Machine-learning estimates, not calculations

{"formula": "HfSiO4", "sg": "I41/amd", "case": "nearest-neighbor pair of a missing Hf atom and W substituting for Si", "xc": "ML-estimated HSE06", "binding energy of the complex formed via W_Si(+2) + v_Hf(-4) → W_Si–v_Hf(-2) [eV]": 3.48}
{"formula": "rutile TiO2", "case": "C at a site normally held by O paired with substitutional Sc on the Ti site at nearest-neighbour distance", "xc": "estimated HSE06", "remark": "shallow levels aren't counted", "thermodynamic +5/+3 level above the valence band [eV]": 2.18}
{"formula": "alpha-Al2O3", "sg": "R-3c", "case": "Ba substituting for Al next to Nb substituting for Al", "xc": "surrogate HSE06", "remark": "shallow levels aren't counted", "E(+2/+1) − E_VBM [eV]": 0.78}
{"formula": "monoclinic HfO2", "sg": "P21/c", "case": "nearest-neighbor pair of an extra, interstitial potassium atom and arsenic at an oxygen site", "xc": "estimated HSE06", "neutral complex dissociation energy [eV]": 3.69}